Approximate values from a learned model for materials that may not exist

With ML-r2SCANh, we obtain for Ag2SiTe3 (space group Cc) a low-frequency dielectric constant of 12.
Calculations on the (100) facet of Zr2PtAl intermetallic (space group Amm2) with ML-r2SCAN yield a surface formation energy of 1.8 J/m².
With ML-PBEsol, we obtain for the (10-10) facet of Ta2SnRu3 intermetallic (space group P6_3/mmc) a work function Φ of 4.6 eV.
Calculations on the strontium lanthanum molybdenum oxide SrLaMo2O8 (space group R3m) with ML-r2SCAN+U and HSE06 yield a low-frequency dielectric constant of 19.
With ML-r2SCAN with HSE06 band edges, we obtain for a Ge interstitial (Ge_i) in Sr2GeO4 (strontium orthogermanate) (space group I4/mmm) (in the growth environment that most promotes this defect) (remark: further charges may be stable) a formation energy with the Fermi level at midgap of 4.8 eV.
Calculations on the cesium calcium iron phosphide CsCaFe4P4 (space group P4/mmm) with ML-r2SCAN+rVV10 yield a modulus of rigidity (G) of 40 GPa.
With ML-r2SCAN+U, we obtain for Li3TlFeC6O12 (space group P1) a modulus of rigidity (G) of 12 GPa.
With ML-HSE06, we obtain for CeTi3O8 (space group I-42m) an estimated band-gap energy of 3.5 eV.